1. Au3 Se8 (No. 148): ML-DFT-r2SCAN shear modulus 15.2 GPa
2. BaHf3As4 (C2/m): ML-DFT-PBEsol shear modulus 53 GPa